Estimated by a model fitted to DFT

a HfMo2(110) [Fd-3m]/SnNb2O6(100) [C2/c] junction was studied in ML-estimated r2SCAN+rVV10 (remark: this method failed a lab check: work of separation), where its work of separation per unit area equals 1.97 J/m2.

a PdTe(10-11) [P6_3/mmc]/PdGe(111) [Pnma] junction was studied in ML-estimated r2SCAN+rVV10, where its work of separation per unit area equals 1.8 J/m2.